Estimates for ideal, clean interfaces

{"compound": "β-W(100) on top of CsCl-type TmTl(110)", "method": "estimated r²SCAN+rVV10", "work of interfacial separation [J/m2]": 3.3}
{"compound": "P21 HfZrO4(10-2) [ferroelectric hafnia (210)] on P3121 AlPO4(10-10)", "method": "estimated r²SCAN+rVV10", "work of interfacial separation [J/m2]": 1.6}
{"compound": "rhombohedral LiPb(10-11) on top of orthorhombic Ca2Si(001)", "method": "estimated r²SCAN+rVV10", "remark": "this method failed a lab check: work of separation", "work of interfacial separation [J/m2]": 1.1}
{"compound": "orthorhombic Pd3Te2(110) on top of tetragonal PdHg(101)", "method": "estimated r²SCAN+rVV10", "work of interfacial separation [J/m2]": 1.7}
{"compound": "orthorhombic Sc2Se3(001) on top of cubic CdF2(110)", "method": "estimated r²SCAN+rVV10", "work of interfacial separation [J/m2]": 1.4}
{"compound": "WC-type MoP(10-11) on top of bcc Cr(110)", "method": "estimated r²SCAN+rVV10", "work of interfacial separation [J/m2]": 4.1}
{"compound": "tetragonal Hf3Si2(100) on top of tetragonal W5Si3(110)", "method": "estimated r²SCAN+rVV10", "work of interfacial separation [J/m2]": 4.4}
{"compound": "cubic YP(100) on top of tetragonal LaOF(100)", "method": "estimated r²SCAN+rVV10", "remark": "this method failed a lab check: work of separation", "work of interfacial separation [J/m2]": 1.2}
{"compound": "cubic InP(110) on top of trigonal CaMg2Bi2(0001)", "method": "estimated r²SCAN+rVV10", "work of interfacial separation [J/m2]": 0.9}
{"compound": "tetragonal Zr3GeO8(101) on top of HfO2(011) [Pbca]", "method": "estimated r²SCAN+rVV10", "work of interfacial separation [J/m2]": 3.5}
{"compound": "Fm-3m Pb(110) on P4/nmm BaZrN2(001)", "method": "estimated r²SCAN+rVV10", "remark": "this method failed a lab check: work of separation", "work of interfacial separation [J/m2]": 0.7}
{"compound": "C15 YPt2(110) on top of cubic HoTl(110)", "method": "estimated r²SCAN+rVV10", "work of interfacial separation [J/m2]": 3.1}
{"compound": "rhombohedral HgIn(01-12) on top of tetragonal TiSb2(112)", "method": "estimated r²SCAN+rVV10", "work of interfacial separation [J/m2]": 1.2}
{"compound": "cubic ScF3(110) on top of orthorhombic LaFeO3(100)", "method": "estimated r²SCAN+rVV10", "work of interfacial separation [J/m2]": 2.2}
{"compound": "monoclinic MgV2O6(001) on top of orthorhombic Ag2SiO3(001)", "method": "estimated r²SCAN+rVV10", "work of interfacial separation [J/m2]": 1.1}
{"compound": "tetragonal Ni3P(110) on top of tetragonal AgGaSe2(101)", "method": "estimated r²SCAN+rVV10", "remark": "this method failed a lab check: work of separation", "work of interfacial separation [J/m2]": 1.1}
{"compound": "L12 HfIr3(110) on top of orthorhombic Sb2Se3(101)", "method": "estimated r²SCAN+rVV10", "remark": "this method failed a lab check: work of separation", "work of interfacial separation [J/m2]": 2.8}
{"compound": "orthorhombic YGe3(001) on top of trigonal Ti2O(0001)", "method": "estimated r²SCAN+rVV10", "work of interfacial separation [J/m2]": 3.4}
{"compound": "V(110) on a Ta-terminated Ta2N(0001) (ε-Fe2N structure) substrate", "method": "estimated r²SCAN+rVV10", "remark": "this method has passed no lab check, and failed one on pairs that react", "work of separation (WoS) [J/m2]": 5.6}
{"compound": "cubic ScPd3(110) on top of tetragonal BiOCl(001)", "method": "estimated r²SCAN+rVV10", "remark": "this method failed a lab check: work of separation", "work of interfacial separation [J/m2]": 0.8}
{"compound": "P6/mmm HfB2(10-11) on I4/mmm WSi2(001)", "method": "estimated r²SCAN+rVV10", "work of interfacial separation [J/m2]": 3.5}
{"compound": "PbFCl-type LaSF(001) on top of tetragonal AlInP2(001) [zincblende (100)]", "method": "estimated r²SCAN+rVV10", "work of interfacial separation [J/m2]": 0.9}
{"compound": "cubic Si(110) on top of tetragonal ZnSnP2(110)", "method": "estimated r²SCAN+rVV10", "work of interfacial separation [J/m2]": 2.5}
{"compound": "cubic La(100) on top of C15 NdPt2(110)", "method": "estimated r²SCAN+rVV10", "work of interfacial separation [J/m2]": 3.2}